Machine-learning estimates, not calculations

Compound  Method  Remark  Work of separation (WoS) [J/m²]
Pm-3m ErMg(100) on P63/mmc AuSn(0001)  ML-predicted r²SCAN+rVV10  -  3.37
Ni3P(110) on ScNi2(111)  ML-predicted r²SCAN+rVV10  -  3.59
NiAl(110) on TiC(100)  ML-predicted r²SCAN+rVV10  -  2.3
Pt(100) on Pd3Sn(100)  ML-predicted r²SCAN+rVV10  -  4.46
R32 Ni3Se2(10-11) on Im-3m Ta(110)  ML-predicted r²SCAN+rVV10  -  3.35
PbS(110) on HfS3(001)  ML-predicted r²SCAN+rVV10  -  0.34
In(001) on V3S(100)  ML-predicted r²SCAN+rVV10  -  2.23
cubic TaN(100) on ThTe(110)  ML-predicted r²SCAN+rVV10  -  1.78
P4/mmm Ba2Nb5O9(001) on R-3m B13C2(01-15)  ML-predicted r²SCAN+rVV10  -  1.62
FeSi(110) on RbCaF3(110)  ML-predicted r²SCAN+rVV10  -  0.85
Pt2Si3(0001) on RbLaS2(10-14)  ML-predicted r²SCAN+rVV10  this method failed a lab check: work of separation  0.97
Pt(110) on PbSe(111)  ML-predicted r²SCAN+rVV10  this method failed a lab check: work of separation  1.74